Values estimated by a neural network for possibly hypothetical materials (not first-principles results)

With ML-r²SCAN, we obtain for the (110) face of MnAu₂SiS₄ (Pmn2₁) (from the bulk band edges) an ionisation energy of 5.60 eV.
With ML-HSE, we obtain for the (100) face of SnHg₂O₂Br₂ (P2₁/c) (from the bulk band edges) an ionisation energy of 6.69 eV.
Calculations on the (01-12) surface of LiGeF6 (R-3) (from the bulk band edges) with ML-r²SCAN yield an ionisation energy of 10.36 eV.
Calculations on the (001) face of radium strontium oxide (Ra₃Sr₄O₇) (Immm) (from the bulk band edges) with ML-r²SCAN yield an ionisation energy of 2.97 eV.
Calculations on the (312) face of BiCaSb₅Se₆S₄ (I222) (from the bulk band edges) with ML-HSE yield an ionisation energy of 5.55 eV.
Calculations on the (001) face of sodium iron sulfide (NaFeS₂) (I4/mcm) (from the bulk band edges) with ML-r2SCAN+rVV10 yield an ionisation energy of 4.91 eV.
With ML-r2SCAN+U, we obtain for the (010) face of Na₂SiCO₄ (Pc) (from the bulk band edges) an ionisation energy of 5.40 eV.
With ML-HSE, we obtain for the (10-2) surface of C15H9F5N2O2 (P-1) (from the bulk band edges) an ionisation energy of 6.27 eV.
With ML-HSE, we obtain for the (111) face of KN₃O₅ (P4/mmm) (from the bulk band edges) an ionisation energy of 7.67 eV.
With ML-HSE, we obtain for the (20-1) face of barium lanthanum niobium oxide (Ba₂LaNbO₆) (C2/m) (from the bulk band edges) an ionisation energy of 4.88 eV.
Calculations on the (0001) face of InGe₂S (P-3m1) (from the bulk band edges) with ML-r²SCAN yield an ionisation energy of 5.03 eV.
Calculations on the (001) face of strontium tin oxide (SrSnO₂) (P2₁/c) (from the bulk band edges) with ML-r²SCAN yield an ionisation energy of 4.23 eV.
With ML-r2SCAN+rVV10, we obtain for the (110) face of N₂H₈AsF₇ (P2₁/c) (from the bulk band edges) an ionisation energy of 8.86 eV.
Calculations on the (001) face of CeRb₂P₂Te₇ (P2₁/c) (from the bulk band edges) with ML-r2SCAN+rVV10 yield an ionisation energy of 4.11 eV.
Calculations on the (001) face of Sc₂Ba₇Se₆F₈ (C2/m) (from the bulk band edges) with ML-r²SCAN yield an ionisation energy of 4.35 eV.
With ML-HSE, we obtain for the (001) surface of MgB26 (P-4n2) (from the bulk band edges) an ionisation energy of 5.60 eV.
Calculations on the (0001) surface of Si3H4 (P3) (from the bulk band edges) with ML-HSE yield an ionisation energy of 5.65 eV.
With ML-HSE, we obtain for the (001) surface of FeP2 (P21/c) (from the bulk band edges) an ionisation energy of 5.74 eV.
With ML-HSE, we obtain for the (110) face of Cd₂SeS (Pna2₁) (from the bulk band edges) an ionisation energy of 6.50 eV.
With ML-HSE, we obtain for the (110) face of YNbO₈Se₂ (Cmce) (from the bulk band edges) an ionisation energy of 8.12 eV.
Calculations on the (100) face of VMg₃Cs₂TeSe₅ (P-1) (from the bulk band edges) with ML-HSE yield an ionisation energy of 4.85 eV.
Calculations on the (100) face of AlGeSbO₆ (P4₂nm) (from the bulk band edges) with ML-HSE yield an ionisation energy of 9.60 eV.
With ML-r2SCAN+rVV10, we obtain for the (-112) surface of Ge4SeO3 (P-1) (from the bulk band edges) an ionisation energy of 5.14 eV.
With ML-r2SCAN+U, we obtain for the (11-20) face of bismuth gadolinium oxide (BiGdO₃) (R3c) (from the bulk band edges) an ionisation energy of 5.78 eV.
Calculations on the (110) surface of Ba3AlO3NHF (P212121) (from the bulk band edges) with ML-HSE yield an ionisation energy of 4.48 eV.
With ML-HSE, we obtain for the (102) surface of CuNbO3 (P21/c) (from the bulk band edges) an ionisation energy of 6.47 eV.
With ML-r²SCAN, we obtain for the (100) face of GeGa₄S₈ (F-43m) (from the bulk band edges) an ionisation energy of 6.12 eV.
With ML-r2SCAN+rVV10, we obtain for the (100) face of magnesium zinc sulfide (Mg₂₆ZnS₂₇) (F-43m) (from the bulk band edges) an ionisation energy of 6.21 eV.
Calculations on the (10-14) face of RhBO₃ (R-3c) (from the bulk band edges) with ML-r2SCAN+U yield an ionisation energy of 6.69 eV.
Calculations on the (510) face of PdK₂Si₅S₁₂ (C2/m) (from the bulk band edges) with ML-HSE yield an ionisation energy of 6.11 eV.
With ML-HSE, we obtain for the (110) face of Al₂₇AsP₂₆ (F-43m) (from the bulk band edges) an ionisation energy of 6.16 eV.
With ML-r²SCAN, we obtain for the (001) surface of Sr2CaWO6 (I4/m) (from the bulk band edges) an ionisation energy of 5.12 eV.